Calculated results with some random noise added

monoclinic ordered Hf$_{0.5}$Zr$_{0.5}$O$_{2}$ (Pc), $\mathrm{Sr_{Hf}}$-$\mathrm{F_{O}}$ complex, ordered alloy | approximate hybrid DFT (HSE06) (remark: the host may rearrange around F_O–Sr_Hf(+2); the host may rearrange around Sr_Hf(+1)) | binding energy (($\mathrm{F_{O}}$-$\mathrm{Sr_{Hf}}$)$^{••}$ formed from $\mathrm{F_{O}}^{•}$ + $\mathrm{Sr_{Hf}}^{•}$, energy cost of separating the pair) 0.59 eV
α-quartz SiO2 (P3221), Hf on Si's site next to interstitial Cu | approximate hybrid DFT (HSE06) | binding energy (($\mathrm{Hf_{Si}}$-$\mathrm{Cu_{i}}$)$^{••}$ formed from $\mathrm{Hf_{Si}}^{×}$ + $\mathrm{Cu_{i}}^{••}$, energy cost of separating the pair) 0.49 eV
monoclinic HfO2 (P21/c), In on Hf's site next to S on O's site | approximate hybrid DFT (HSE06) (remark: a level of In_Hf–S_O may be missing) | binding energy (($\mathrm{In_{Hf}}$-$\mathrm{S_{O}}$)$^{•••}$ formed from $\mathrm{In_{Hf}}$′ + $\mathrm{S_{O}}^{••••}$, energy cost of separating the pair) 1.93 eV
Si, $\mathrm{F_{i}}$-$\mathrm{V_{Si}}$ complex | approximate hybrid DFT (HSE06) | binding energy (($\mathrm{V_{Si}}$-$\mathrm{F_{i}}$)′ formed from $\mathrm{V_{Si}}^{×}$ + $\mathrm{F_{i}}$′, energy cost of separating the pair) 2.76 eV